A machine-learned model estimated all of the following values to approximate the stated functional; they are not calculations or measurements. Some random noise has been added.

System: Sc at an interstitial site at an interface site in the Nb5Si3 (relaxed from COD 1528784)/Ge(111) stack (remark: an idealized interface); functional: surrogate DFT (r2SCAN); bulk-to-interface transfer energy (dopant energy at the best interface site minus that in the semiconductor): about -2.13 eV.
Estimated dopant segregation energy (best interface site relative to the semiconductor interior, negative if the interface is preferred) for one Nb atom in an interstitial position at an interface site in the AuCu3 (relaxed from COD 9013496)/SiGe(100) stack (remark: an idealized interface) (surrogate DFT (r2SCAN)): -1.28 eV.
For a system consisting of one Al atom in an interstitial position at the Hf/Si(110) interface (remark: an idealized interface), the surrogate DFT (r2SCAN) minimum segregation energy (interface minus semiconductor interior, at the most favourable site) is -2.9 eV.
The surrogate DFT (r2SCAN) result for the interface segregation energy (referenced to the dopant inside the semiconductor, negative if the best interface site attracts it) of one vanadium atom in an interstitial position at the Pt/Si(111) interface (remark: an idealized interface) is -2.40 eV.
For a system consisting of an extra Pd atom between lattice sites at the junction of Y0.9Hf0.1O1.55 and SiGe3(001) (remark: an idealized interface; a learned potential made the glass), the surrogate DFT (r2SCAN) interface segregation energy is -0.7 eV.
If you need the solute segregation energy (energy with the dopant at its preferred interface site less that with it in the semiconductor) for a single S interstitial at an interface site in the Eu (bcc)/Si(100) stack (remark: an idealized interface), surrogate DFT (r2SCAN) gives -6.10 eV.
The surrogate DFT (r2SCAN) number for the segregation energy (final minus initial energy as the dopant leaves the semiconductor interior for the best interface site) of Bi on the Si sublattice sitting between the Ti2Pd3 film and the SiGe(110) surface (remark: an idealized interface) is -1.41 eV.
Note on Ga at a site normally held by Si where TaIr3 meets Si(110) (remark: an idealized interface): best-site segregation energy with surrogate DFT (r2SCAN) is -1.1 eV.
What does surrogate DFT (r2SCAN) give for the segregation energy (minimum dopant energy over interface sites minus its energy within the semiconductor) of an interstitial O atom at the buried interface of La5Si3 (relaxed from COD 1531377)-covered Si(100) (remark: an idealized interface)? -1.8 eV.
According to surrogate DFT (r2SCAN), the segregation energy (best interface site versus semiconductor bulk, negative values favour pile-up) for Al occupying one Si site at the boundary between Si(100) and a film of Zr0.9Al0.1O1.95 (remark: an idealized interface; a learned potential made the glass) equals -0.6 eV.
The entry for the S_i defect at the interface between Al (fcc) and SiGe(110) (remark: an idealized interface) records the surrogate DFT (r2SCAN) bulk-to-interface segregation energy as -1.9 eV.
Within surrogate DFT (r2SCAN), the dopant segregation energy (best interface site relative to the semiconductor interior, negative if the interface is preferred) for Sn substituting for Si at the Ca (fcc)/Si(100) interface (remark: an idealized interface) comes to -1.7 eV.
The surrogate DFT (r2SCAN) data give the solute segregation energy (energy with the dopant at its preferred interface site less that with it in the semiconductor) for an extra Pt atom between lattice sites at the Zr2Si (relaxed from COD 2310931)/Si(111) interface (remark: an idealized interface) as -1.64 eV.
In the case of Mg occupying one Si site at the MnSi/SiGe(100) interface (remark: an idealized interface), the dopant segregation energy (best interface site relative to the semiconductor interior, negative if the interface is preferred) from surrogate DFT (r2SCAN) is -2.0 eV.
Here the dopant segregation energy (positive if the dopant prefers the semiconductor interior to every interface site) for Li at an interstitial site where NbGe2 meets Si(111) (remark: an idealized interface) is given by surrogate DFT (r2SCAN) as -1.11 eV.
As for the Cu_i defect at the interface of Mo3Ge on Si(100) (remark: an idealized interface), the segregation energy (energy change on moving the dopant from inside the semiconductor to its most stable interface site) with surrogate DFT (r2SCAN) comes out at -1.51 eV.
The short answer is that the surrogate DFT (r2SCAN) interface segregation energy for the Pd2As/Si(100) heterointerface hosting interstitial Al (remark: an idealized interface) is -2.1 eV.
